Estimated by a model fitted to DFT

NbFeSb(110)/AlWO4(20-1) junction by surrogate r2SCAN+rVV10 => work of separation 1.12 J/m²